Crystal; Theory; Remark; Ideal work of separation with unrelaxed surfaces [J/m2]
crystalline TiWN₂ deposited on a-SiO₂; ML-r2SCAN; a learned potential made the glass; 1.07
crystalline Sc₃Mn deposited on a-ZrO₂, with 7 O/nm² at the interface; ML-r2SCAN; a learned potential made the glass; 3.99
largely disordered NiPb deposited on a-Al₂O₃, with 4.5 O/nm² at the interface; ML-r2SCAN; a learned potential made the glass; 1.51
crystalline AlTc deposited on a-Al₂O₃, with 7 O/nm² at the interface; ML-r2SCAN; a learned potential made the glass; 2.46
WCa deposited on a-Al₂O₃; ML-r2SCAN; a learned potential made the glass; 2.44
Rh3Ag on amorphous ZrO2; ML-r2SCAN; a learned potential made the glass; 1.13
Al3Mn on amorphous ZrO2; ML-r2SCAN; a learned potential made the glass; 1.82
Mg3Ni on amorphous ZrO2 with 4.5 O/nm² between them; ML-r2SCAN; a learned potential made the glass; 3.31